{"compound": "Fe4Cr12Se7", "space_group": "I-43m", "method": "ML-r2SCAN", "mass density [g/cm³]": 5.89}
{"compound": "SnAc2S2O4F12", "space_group": "P-1", "method": "ML-r2SCAN+U+rVV10", "Debye temperature from the mean phonon frequency [K]": 658}
{"compound": "SbTeI", "space_group": "C2/m", "system": "at 300 K", "method": "ML-r2SCAN+rVV10", "isochoric heat capacity Cv [MJ/(m³ K)]": 1.12}
{"compound": "Cs3CoI5", "space_group": "Pnma", "method": "ML-r2SCAN+U+rVV10", "energy gain of the FM state over the most stable alternative spin configuration [meV per magnetic atom]": 0}